Estimates for ideal, clean interfaces

## TiTc(111) [Pm-3m] deposited on platinum(111) [Fm-3m]
estimated r²SCAN+rVV10 results
work of separation per unit area: 5.24 J/m^2

## titanium nitride (100) [Fm-3m] deposited on tungsten mononitride (10-10) [P-6m2]
estimated r²SCAN+rVV10 results
work of separation per unit area: 2.59 J/m^2

## Pm-3m NbRh3(110) on Fd-3m HfW2(100)
estimated r²SCAN+rVV10 results
work of separation per unit area: 5.75 J/m^2

## barium carbonate (001) [Pnma] deposited on Sr3P2O8(0001) [R-3m]
estimated r²SCAN+rVV10 results
work of separation per unit area: 0.69 J/m^2